Surrogate-model predictions

{"compound": "wurtzite aluminium nitride", "system": "migration of the Te_{N}–V_{N} pair, +2 charge state", "method": "surrogate HSE06 hybrid DFT", "migration barrier [eV]": 4.78}